tetragonal Ba3FeWTcO9 in P4mm, no. 99
functional: ML-r²SCAN
maximum local magnetic moment: 3.6 μB

Y2Sc3Pd2 in C2/m
functional: ML-r²SCAN
minimum plasma frequency: 1.7 eV

orthorhombic Rb2ClF·2H2O in Pmm2, no. 25, at 300 K
functional: ML-r²SCAN
percentage of κ_lat carried by phonon coherences: 30

cubic ordered In0.75Al0.25P in P-43m, no. 215, As_i defect
functional: ML-r2SCAN+rVV10, against HSE06's band edges
depth of the deepest CTL from the closest band edge: 0.8 eV